Surrogate-model predictions

Q: What does estimated r2SCAN give for Ga_O–V_O pair [+1] in ZrO2 (monoclinic)?
A: The migration barrier is 2.85 eV.

Q: What does ML-r2SCAN give for interstitial Sn atoms carrying total charge +1 in ZnS in F-43m (zinc-blende)?
A: The kinetic barrier to long-range diffusion is 0.89 eV.